Ba₂TiAlPbS₇ (space group Cmc2₁, orthorhombic) by ML-r2SCAN → estimated least direct gap 0.5 eV